Machine-learning estimates, not calculations

We ran ML-HSE06 on an In_Hf substitution beside As at an O site in baddeleyite-type HfO2 and found that its association energy for As_O(+7) + In_Hf(-1) → As_O–In_Hf(+6) is 2.09 eV.
When the nearest-neighbour configuration of B substituting for Si and the Mo-on-Si substitution in 4H-SiC is calculated with surrogate HSE06, the fixed-charge binding energy for B_Si(-1) + Mo_Si(0) → B_Si–Mo_Si(-1) is 0.2 eV.
We ran ML-predicted HSE06 on the first-neighbour pair formed by Cd substituting for Al and a single S atom replacing N in wurtzite AlN in P63mc and found that its binding energy in the neutral charge state is 5.15 eV.